Surrogate-model predictions

Formula  Functional  Remark  Ideal work of separation [J/m^2]
film of Pm-3m CoAl (110) on Pnma SnSe (100)  ML-predicted r²SCAN+rVV10  this method failed a lab check: work of separation  1.2
film of I4/m Nb4N5 (001) on P6/mmm YB2 (10-11)  ML-predicted r²SCAN+rVV10  -  2.6
film of Fd-3m ZrMo2 (100) on Fm-3m Pt (100)  ML-predicted r²SCAN+rVV10  -  5.8
NbN (110) (rock salt structure) with a Co (0001) overlayer  ML-predicted r²SCAN+rVV10  this method has passed no lab check, and failed one on pairs that react  3.8
film of I4mm Pb2ZrTiO6 (110) [perovskite (100)] on R-3m KTbS2 (10-14)  ML-predicted r²SCAN+rVV10  -  1.4
Pm-3m Ti3InN(111) on Pnna BiTaO4(010)  ML-predicted r²SCAN+rVV10  this method failed a lab check: work of separation  2.1
film of Pm-3m YbIn (110) on R-3m SnSb2Te4 (0001)  ML-predicted r²SCAN+rVV10  this method failed a lab check: work of separation  1
film of Cmmm Ta5B6 (010) on Pa-3 PdSb2 (100)  ML-predicted r²SCAN+rVV10  -  2.5